ML-hybrid DFT (HSE06) predicts that dysprosium replacing tin in Ta2RuPtSn2 (I-42d, No. 122) (remark: further charges may be stable; 4f levels left out) has a (1+/0) thermodynamic transition level below the conduction band edge of 1.26 eV. ML-DFT (r2SCAN) predicts that CaRhC2 (Cc, No. 9) has an ω_p,min of 0.84 eV.